Approximate values from a learned model for real and hypothetical materials (not simulated directly).

With ML-DFT (r2SCAN), we obtain for trigonal Sc3TiC2Se2 (P3m1) a stiffness matrix element C13 of 70 GPa.
Calculations on La3Al (Pmmn) with ML-DFT (r2SCAN) yield a stiffness matrix element C13 of 24 GPa.
With ML-DFT (r2SCAN), we obtain for tetragonal PdPt8 (I4/mmm) a stiffness matrix element C13 of 224 GPa.
With ML-DFT (r2SCAN), we obtain for trigonal FePdSb2 (P-3m1) a stiffness matrix element C13 of 64 GPa.
With ML-DFT (r2SCAN), we obtain for orthorhombic BaPtAl2 (Cmcm) a stiffness matrix element C13 of 44 GPa.
Calculations on hexagonal VPtAs (P-62m) with ML-DFT (r2SCAN) yield a stiffness matrix element C13 of 118 GPa.
With ML-r2SCAN+U, we obtain for ZnIn6WO12 (P-1) a stiffness matrix element C13 of 123 GPa.
Calculations on tetragonal Y5Ta5Mn4Ru6 (P4/mmm) with ML-DFT (r2SCAN) yield a stiffness matrix element C13 of 78 GPa.
With ML-DFT (r2SCAN), we obtain for triclinic B2Pd3PoO8 (P-1) a stiffness matrix element C13 of 58 GPa.
Calculations on monoclinic Ag2CuPtO4 (P2/m) with ML-DFT (r2SCAN) yield a stiffness matrix element C13 of 103 GPa.
With ML-DFT (r2SCAN), we obtain for Nb5Fe (P4/mmm) a stiffness matrix element C13 of 130 GPa.
Calculations on Sr3Si2Ir2RuPb2 (P-4m2) with ML-DFT (r2SCAN) yield a stiffness matrix element C13 of 29 GPa.
Calculations on trigonal Zr5Zn6PdPt7 (P3m1) with ML-DFT (r2SCAN) yield a stiffness matrix element C13 of 122 GPa.
With ML-DFT (r2SCAN), we obtain for hexagonal SrGa2 (P6/mmm) a stiffness matrix element C13 of 24 GPa.
Calculations on orthorhombic ordered Hg0.5Zn0.5S (Pmn21) with ML-r2SCAN+rVV10 yield a stiffness matrix element C13 of 51 GPa.
With ML-DFT (r2SCAN), we obtain for orthorhombic ScAgInMn (Pmmm) a stiffness matrix element C13 of 64 GPa.
Calculations on orthorhombic Mg3Ni (Cmcm) with ML-DFT (r2SCAN) yield a stiffness matrix element C13 of 40 GPa.
With ML-DFT (r2SCAN), we obtain for BaCa3Ga2 (Cmmm) a stiffness matrix element C13 of 17 GPa.
Calculations on monoclinic Zr2Ta3SeI9 (C2/c) with ML-r2SCAN+rVV10 yield a stiffness matrix element C13 of 9 GPa.
Calculations on rhombohedral La8MgSi4Rh5 (R-3m) with ML-DFT (r2SCAN) yield a stiffness matrix element C13 of 50 GPa.
Calculations on orthorhombic Mn3SiC (Cmcm) with ML-DFT (r2SCAN) yield a stiffness matrix element C13 of 110 GPa.
With ML-r2SCAN and HSE06, we obtain for hexagonal La3ZnGaS7 (P63) a stiffness matrix element C13 of 45 GPa.
Calculations on tetragonal Ti8Zn (I4/mmm) with ML-DFT (r2SCAN) yield a stiffness matrix element C13 of 91 GPa.
With ML-DFT (r2SCAN), we obtain for orthorhombic Gd2RuO6 (Pca21) a stiffness matrix element C13 of 88 GPa.
Calculations on monoclinic ErAsO4 (C2/c) with ML-DFT (r2SCAN) yield a stiffness matrix element C13 of 103 GPa.
Calculations on hexagonal Pb3Ru2TaO9 (P63/mmc) with ML-DFT (r2SCAN) yield a stiffness matrix element C13 of 105 GPa.
Calculations on tetragonal ZnFeCrO4 (P4122) with ML-r2SCAN+U yield a stiffness matrix element C13 of 153 GPa.
Calculations on rhombohedral CaZr (R-3m) with ML-DFT (r2SCAN) yield a stiffness matrix element C13 of 15 GPa.
Calculations on YScNb2P4 (P2/m) with ML-DFT (r2SCAN) yield a stiffness matrix element C13 of 94 GPa.
Calculations on orthorhombic La3Ga4Al4 (Immm) with ML-DFT (r2SCAN) yield a stiffness matrix element C13 of 39 GPa.
With ML-DFT (r2SCAN), we obtain for Au3Ir5 (C2/c) a stiffness matrix element C13 of 192 GPa.
Calculations on Hf2Ta5Nb5Ge4 (Pc) with ML-DFT (r2SCAN) yield a stiffness matrix element C13 of 126 GPa.